# A fitted model's guesses for real and hypothetical materials

Calculations on the (010) surface plane of Cu2Sc2O5 in No. 33 (from the bulk band edges) with ML-r2SCAN+U yield a VBM depth below vacuum of 5.88 eV.

With ML-HSE, we obtain for the (11-20) surface plane of Mg6CdHg2Se9 in No. 160 (from the bulk band edges) a VBM depth below vacuum of 6.12 eV.

Calculations on the (0001) surface plane of Cs2PbCr2O8 in No. 166 (from the bulk band edges) with ML-r²SCAN yield a VBM depth below vacuum of 4.66 eV.

With ML-HSE, we obtain for the (101) surface plane of ZnZrN2 in No. 141 (from the bulk band edges) a VBM depth below vacuum of 5.06 eV.

With ML-HSE, we obtain for the (100) surface plane of Ba2LaAlTe5 in No. 36 (from the bulk band edges) a VBM depth below vacuum of 4.90 eV.

With ML-r2SCAN+U, we obtain for the (10-10) surface plane of BCAO in No. 147 (from the bulk band edges) a VBM depth below vacuum of 6.86 eV.

With ML-HSE, we obtain for the (100) surface plane of CaZn7Se8 in No. 216 (from the bulk band edges) a VBM depth below vacuum of 5.93 eV.

Calculations on the (10-14) surface plane of La3YGa4O12 in No. 161 (from the bulk band edges) with ML-r²SCAN yield a VBM depth below vacuum of 6.57 eV.

Calculations on the (110) surface of BiAl3Sb4 in P-43m (from the bulk band edges) with ML-HSE yield a VBM depth below vacuum of 4.93 eV.

With ML-r²SCAN, we obtain for the (102) surface of Sr4Zr3O10 in I4/mmm (from the bulk band edges) a VBM depth below vacuum of 4.88 eV.

Calculations on the (100) surface plane of Sr2Ge2Te5 in No. 33 (from the bulk band edges) with ML-r2SCAN+rVV10 yield a VBM depth below vacuum of 4.84 eV.

With ML-HSE, we obtain for the (001) surface plane of BaNiSi4O10 in No. 18 (from the bulk band edges) a VBM depth below vacuum of 5.29 eV.